{"compound": "VSr2As3", "space_group": "#15", "system": "(31-1)-oriented surface, from the bulk band edges", "method": "ML-HSE06 hybrid DFT", "ionization potential [eV]": 3.93}
{"compound": "54.1In2O3–26.1La2O3–19.8GeO2 glass (mol%)", "method": "ML-r2SCAN meta-GGA", "remark": "a learned potential made the glass", "ε(0)": 17.8}
{"compound": "PtSrS3", "space_group": "#62", "system": "neutral vacant S site (Va_{S}), sulfur chemical potential at its upper limit", "method": "ML-r2SCAN meta-GGA", "defect formation enthalpy ΔH_f [eV]": 1.50}
{"compound": "MoAlFe2O6", "space_group": "#146", "method": "ML-r²SCAN+U+rVV10", "shear modulus of elasticity [GPa]": 93}
{"compound": "AlSr2SbO5", "space_group": "#2", "method": "ML-r2SCAN meta-GGA", "E_form [eV/atom]": -2.76}
{"compound": "amorphous Ga oxynitride with 34% N", "method": "ML-r2SCAN meta-GGA", "remark": "a learned potential made the glass", "ε(0)": 12.2}
{"compound": "Rh3Pt3Pd9Sn5VMg3", "space_group": "#160", "method": "ML-r2SCAN meta-GGA", "Drude plasma frequency [eV]": 3.47}
{"compound": "4H-SiC(000-1) contacted by V3Ge", "method": "ML-r²SCAN with HSE06 band edges", "remark": "this method failed a lab check", "barrier height Φ_Bn [eV]": 1.33}